Estimated by a model fitted to DFT

formula	method	remark	work of separation [J/m²]
Fm-3m ThN(100) on Pm-3m CoGa(110)	ML-predicted r2SCAN+rVV10	-	2.4
rhombohedral PdCoO2 (01-12)/rhombohedral nickel carbide (01-12) stack	ML-predicted r2SCAN+rVV10	-	2.7
cubic Mo3Ge (111)/Heusler Co2FeSi (111) stack	ML-predicted r2SCAN+rVV10	-	6.1
Pmn21 Cu2ZnSiS4(010) on P-3m1 MgCl2(0001)	ML-predicted r2SCAN+rVV10	-	0.2
rock-salt holmium monosulfide (100)/rhombohedral CuRhO2 (01-12) stack	ML-predicted r2SCAN+rVV10	this method failed a lab check: work of separation	2.4
cubic Sc3InN (100)/orthorhombic Te2SO7 (010) stack	ML-predicted r2SCAN+rVV10	this method failed a lab check: work of separation	1.5
cobalt aluminide (110)/WC-terminated ditungsten carbide (110) stack	ML-predicted r2SCAN+rVV10	this method has passed no lab check, and failed one on pairs that react	3.8
Pt(001) on TiAl-ended Ti3AlC(111) (antiperovskite structure)	ML-predicted r2SCAN+rVV10	this method has passed no lab check, and failed one on pairs that react	6
hexagonal dysprosium (0001)/hexagonal vanadium phosphide (10-10) stack	ML-predicted r2SCAN+rVV10	-	3.2
titanium disilicide (001) [Fddd]/zinc-blende beryllium telluride (100) stack	ML-predicted r2SCAN+rVV10	this method failed a lab check: work of separation	1.6
hexagonal nickel antimonide (10-10)/cubic barium telluride (100) stack	ML-predicted r2SCAN+rVV10	this method failed a lab check: work of separation	0.4
wurtz-stannite Cu2HgSiSe4 (010)/rhombohedral MgAl2Se4 (0001) stack	ML-predicted r2SCAN+rVV10	-	0.3
orthorhombic copper germanium telluride (101)/cubic LuRh2 (100) stack	ML-predicted r2SCAN+rVV10	-	2.9
hexagonal strontium (10-11)/cubic scandium antimonide (100) stack	ML-predicted r2SCAN+rVV10	-	1.2
Pbca HfO2(001) on C2/c BiVO4(010)	ML-predicted r2SCAN+rVV10	-	2.2
rhombohedral La4Ti3O12 (10-14)/tetragonal calcium hydride chloride (001) stack	ML-predicted r2SCAN+rVV10	-	0.4
cubic nickel monoaluminide (110)/monoclinic tantalum diarsenide (20-1) stack	ML-predicted r2SCAN+rVV10	-	2.2
hexagonal LaCu2 (0001)/hexagonal Ti3Se4 (11-20) stack	ML-predicted r2SCAN+rVV10	-	1.4
cubic tantalum carbide (100)/half-Heusler ZrCoBi (100) stack	ML-predicted r2SCAN+rVV10	this method failed a lab check: work of separation	2.2
I4/mmm MoSi2(110) on Fd-3m Ge(110)	ML-predicted r2SCAN+rVV10	this method failed a lab check: work of separation	2.1
P63/mmc AlTi4N3(0001) on P-3m1 Li2CeN2(0001)	ML-predicted r2SCAN+rVV10	this method failed a lab check: work of separation	1
monoclinic SrBi2O4 (100)/MoSi2-type OsAl2 (001) stack	ML-predicted r2SCAN+rVV10	-	1
hexagonal copper(II) sulfide (0001)/cubic hafnium nitride (100) stack	ML-predicted r2SCAN+rVV10	-	2.5
L12 NbIr3 (100)/ZrSi2-type hafnium digermanide (001) stack	ML-predicted r2SCAN+rVV10	-	4.5